Estimates from a network trained on simulations for materials that may not exist (not calculations):

| crystal | symmetry | system | theory | remark | result |
|---|---|---|---|---|---|
| SiC(110) [F-43m]/palmierite-type Sr3V2O8(0001) interface | - | - | ML-r2SCAN+rVV10 with HSE06 band edges | - | valence offset (film less substrate) 2.75 eV |
| (001) TlSbSeS surface | P21/m | from the bulk band edges | ML-DFT-HSE06 | - | ionization energy 4.53 eV |
| (001) Pt5Os2 surface | C2/c | - | ML-DFT-PBEsol | - | work function 5.52 eV |
| In0.3125Al0.6875N/Al0.8125Ga0.1875N on GaN(0001) | - | - | ML-HSE06+SOC | this method failed a lab check | hole barrier from the first layer into the second 0.45 eV |
| (11-1) MgH4C4O6 surface | C2/c | from the bulk band edges | ML-DFT-HSE06 | - | ionization energy 8.11 eV |
| CoRh3Ga2 | P4/mmm | - | ML-DFT-HSE06 | - | predicted band gap 0.00 eV |
| calcium titanate-type MgAl2O4 | - | Cr at the Mg position (Cr_Mg) | ML-DD-RSH-CAM | further charges may be stable | transition level above valence band (+1/0) 4.56 eV |
| Fm-3m Mg2Si(111) on P42/nmc ZrO2(100) | - | - | ML-r2SCAN+rVV10 | this method failed a lab check | work of separation 1.27 J/m² |